All results below come from a machine-learned surrogate that estimates what the named method would give; none is a calculation or measurement. Some random noise has been added.

Within ML-HSE06, the defect binding energy (pair and separate parts all uncharged, positive means bound) for a pair of adjacent defects in bixbyite In2O3 comprising interstitial Ni and the B_i defect comes to 0.5 eV.
We report the ML-HSE06 association energy (energy released on pairing, with all species neutral) for substitutional S on the Ge site adjacent to substitutional Se on the Si site in SiGe, ordered as zinc blende (the real alloy is random) as 2.1 eV.
In ML-HSE06, the pair binding strength (energy by which the neutral pair lies below its separate neutral constituents) associated with an extra Mo atom between lattice sites and Be at a site normally held by Hf side by side in monoclinic HfO2 is 6.7 eV.
The relaxed work of adhesion obtained with ML-r2SCAN for the interface between K(110) and anti-CdI2-type Ta2C(01-11) containing N at an areal density of 12.3 nm^-2 (remark: not checked against measurements) is 1.86 J/m2.
At the ML-r2SCAN+rVV10 level, the relaxed separation work for the CuPd(110)/monoclinic tungsten trioxide-type WO3(010) interface with C at an areal density of 10.8 nm^-2 (remark: this method failed a lab check: a work of adhesion's change between two substrates) is 0.9 J/m².
Based on ML-r2SCAN, the interfacial segregation energy for the Zn interstitial at the plane of contact between Pd (fcc) and Si(111) (remark: an idealized interface) is estimated at -2.0 eV.
Our ML-r2SCAN+rVV10 estimate of the relaxed work of adhesion for Ag(001) on Ta-ended Ta2AlC(0001) (211 MAX structure) with an amount of B equivalent to 1.09 ML trapped beneath the film (remark: this method has passed no lab check, and failed one on pairs that react) is 2.71 J/m2.
The predicted neutral-interstitial binding energy for the Ag_i defect held at a complex of one vacancy and two C on adjoining lattice sites in Si, using ML-HSE06, is about 4.55 eV.
Modelling bixbyite Sc2O3 with the C_O substitutional defect sitting right next to one Al atom in an interstitial position with ML-HSE06, one finds that the binding energy (drop in energy from two distant neutral defects to one neutral pair) is 6.0 eV.
Using ML-HSE06, we find that the defect-defect binding energy for the first-neighbour pair formed by a single Fe interstitial and an interstitial Ni atom in Si (Fd-3m) (remark: all defects neutral) is about 0.88 eV.
What does ML-HSE06 give for the interstitial binding energy (relative to the existing neutral cluster and a distant neutral interstitial, positive if bound) of Si containing a single O interstitial attached to the vacancy-dopant cluster ZnV? 2.31 eV.
Modelling an interface holding 13.6 H atoms per square nanometre between TiN(001) and YF3(010) (β-YF3 structure) (remark: not checked against measurements) with ML-r2SCAN, one finds that the relaxed separation work (lower of the values for leaving the impurity on the film or on the substrate) is about 0.0 J/m².
Entry for interstitial W at the interface that Si(111) forms with ZrIr3 (relaxed from COD 1523584) (remark: an idealized interface): ML-r2SCAN interfacial segregation energy = -2.23 eV.
In the case of the Cd_Si substitutional defect next to Ru on the Si sublattice in Si (Fd-3m), the pair binding energy (energy of the isolated neutral defects minus that of the neutral pair) from ML-HSE06 is about 0.4 eV.
The short answer is that the ML-HSE06 binding energy for the Cr-on-Ti substitution directly beside one Ni atom in an interstitial position in anatase TiO2 (remark: all defects neutral) is 2.95 eV.
For the 1NN complex of substitutional N on the P site with one Sn atom in place of a host In atom in zinc-blende InP, we find the ML-HSE06 association energy (energy released on pairing, with all species neutral) to be 0.4 eV.
ML-r2SCAN+rVV10 puts the work of separation after relaxation for Ir(111) in contact with ReB2(10-10) (rhenium diboride structure) across an interface containing Cl at 5.8 atoms per nm² (remark: this method has passed no lab check, and failed one on pairs that react) at 0.4 J/m2.
For an extra Nb atom between lattice sites at the interface of ZrC on SiGe(001) (remark: an idealized interface), we find the ML-r2SCAN interfacial dopant segregation energy to be -1.17 eV.
